Surrogate-model predictions for possibly hypothetical materials

- NiMnFe2O6 (P21/c): ML-r2SCAN+U (remark: without LO-TO splitting) highest optical phonon frequency at Γ 675 cm-1
- MgGeS (Pca2$_{1}$, no. 29): ML-r2SCAN effective mass of holes 0.55 m_0
- RbCdInP$_{2}$ (C2/m, no. 12): ML-r2SCAN and r2SCAN+rVV10 optical dielectric constant 7.95
- ML GeSe supported on NbN(100): ML-r2SCAN+rVV10 work of adhesion W$_{adh}$ for rigid separation 1.57 J m⁻²
- CaO(100)/SrO(100) interface: ML-r2SCAN+rVV10 with HSE06 band edges valence band offset ΔE$_{v}$ (positive if lower in the substrate) -0.10 eV
- Fm-3m Na2S(110) on P42/mnm SnO2(110), fit 3: ML-r2SCAN+rVV10 with HSE06 band edges valence band offset ΔE$_{v}$ (positive if lower in the substrate) 1.54 eV
- Sr$_{2}$Ce$_{4}$Sb$_{8}$Rh$_{4}$Au (I-42m, no. 121): ML-r2SCAN compression modulus 78 GPa
- Ca$_{3}$Al$_{2}$As$_{4}$ (C2/c, no. 15), one aluminum and one calcium atom with their lattice sites swapped, charge: 0: ML-r2SCAN+rVV10 site-exchange energy for two neighboring atoms 2.93 eV
- AcSbSe$_{3}$ (P2$_{1}$/c, no. 14): ML-r2SCAN effective mass of holes 1.00 m_0
- Na2TlLaF8 (Pmmm), (112) surface: ML-r2SCAN surface energy γ 0.42 J m⁻²
- CsAuC$_{8}$ (Pmmm, no. 47): ML-r2SCAN, from the Fermi surface directionally averaged Drude plasma energy 4.08 eV
- K$_{3}$Ba$_{6}$Ge$_{8}$Sb$_{3}$S$_{8}$ (P2$_{1}$, no. 4): ML-r2SCAN effective mass of holes 1.61 m_0
- Cr$_{6}$Si$_{5}$Ni$_{2}$W$_{4}$O (R3m, no. 160): ML-r2SCAN compression modulus 220 GPa
- Bi2IrO7 (Imma): ML-HSE06 predicted electronic band gap 0.00 eV
- BaLa$_{3}$In$_{4}$ (Pmma, no. 51): ML-r2SCAN formation energy from the elements -0.60 eV/atom
- Cu$_{3}$GeO$_{4}$ (Cm, no. 8): ML-r2SCAN+U+rVV10 predicted electronic band gap 0.07 eV
- bilayer CdTe: ML-r2SCAN+rVV10 (remark: this method failed a lab check) reversible work of separation per unit interface area 0.273 J m⁻²
- two-layer NbMnTe$_{3}$: ML-r2SCAN+rVV10 (remark: this method failed a lab check) reversible work of separation per unit interface area 0.341 J m⁻²
- CuGaO2 (I-42d): ML-r2SCAN directionally averaged lattice thermal conductivity κ$_{l}$ at 300 K for a monoisotopic composition (Peierls–Boltzmann equation, r2SCAN) 2.42 W/mK
- Ta5Mo2C5 (I4/mmm), (332) surface: ML-RPBE CO adsorption energy using the revised PBE functional of Hammer, Hansen and Nørskov -1.57 eV
- Ni(001) deposited on Na$_{2}$O(111) (antifluorite type): ML-r2SCAN+rVV10 (remark: this method failed a lab check) interfacial cleavage energy 0.64 J m⁻²
- Ba$_{2}$NiPtO$_{6}$ (P31m, no. 157): ML-r2SCAN+U effective mass of holes 4.9 m_0
- monolayer WS2 on Cu(100): ML-r2SCAN+rVV10 work of adhesion W$_{adh}$ for rigid separation 0.95 J m⁻²
- two-layer NbCoSe$_{3}$: ML-r2SCAN+rVV10 (remark: this method failed a lab check) reversible work of separation per unit interface area 0.336 J m⁻²